Approximate values from a learned model for known or invented materials.

compound	space group	system	functional	remark	result
ScZr2As3	P4/mmm	-	ML-r2SCAN	-	ρ(300 K) 26.3 μΩ cm
Ba2CaSi6O12N2	P-3, #147	-	ML-r2SCAN	-	hole eff. mass 3.8 m₀
Y10ZrGeAs2S9	P2/m, #10	-	ML-r2SCAN+rVV10	-	ħω_p 3.96 eV
Th9Mn2VB12	C2/m	neutral Th vacancy, Th-rich	ML-r2SCAN	-	E_form 2.58 eV
a-Si0.58Al0.33Y0.09OxNy (N/(N+O) = 0.13)	-	-	ML-r2SCAN	a learned potential made the glass	ΔEf -2.77 eV per atom
TaPd3/InP(100) interface	-	-	ML-r2SCAN	-	interface energy 0.40 J/m^2
Tl7Si4O16	P1, #1	-	ML-r2SCAN+U	-	bulk modulus 65 GPa
YAl3(BO3)4	R32, #155	F_O	ML-HSE06	further charges may be stable	(0/-1) CTL above the VBM 6.00 eV
GaAs1−xPx (x = 0.5)/AlP heterojunction on a (001) Al0.625Ga0.375As substrate	-	-	ML-HSE06+SOC	this method failed a lab check	Ev(first layer) - Ev(second layer) 0.76 eV
Co(0001) coating on SrMoO3(110)	-	-	ML-r2SCAN+rVV10	this method failed a lab check	interfacial work of separation 2.08 J/m^2
LuOAt	P4/nmm	-	ML-r2SCANh	-	high-frequency dielectric constant ε∞ 4.89
a-Zr0.76Hf0.15Si0.09O2	-	-	ML-r2SCAN+rVV10	a learned potential made the glass	elastic modulus (E) 135 GPa